These calculated values have been blurred a little, so none is exact

approximate HSE06 run on 4H-SiC (P63mc), C occupying one Si site paired with substitutional S on the C site at nearest-neighbour distance (remark: C_Si–S_C(+2) can rearrange into a lower defect; C_Si–S_C can rearrange into a lower defect) finished: binding energy (positive if they attract) (Fermi level at the valence band's top) = 0.74 eV
approximate HSE06 run on monoclinic HfO2, Ba_Hf substitutional defect immediately neighbouring Ba at a site normally held by Hf (remark: Ba_Hf–Ba_Hf(-2) has rearranged away from the named sites) finished: 0/-2 charge-state transition energy above the VBM = 1.57 eV
approximate HSE06 run on monoclinic ZrO2, nearest-neighbour configuration of Cl on the O sublattice and substitutional F on the O site finished: energy gain upon Cl_O(0) + F_O(0) → Cl_O–F_O(0) = 0.43 eV
approximate HSE06 run on wurtzite GaN, As on N's site next to a vacancy of N finished: binding energy associated with As_N(0) + v_N(0) → As_N–v_N(0) = 0.77 eV